# Estimates from a network trained on simulations for known or invented materials (not calculations)

Mg4SrO5(010) (Pnnm) | ML-r²SCAN+U | ionization potential 4.38 eV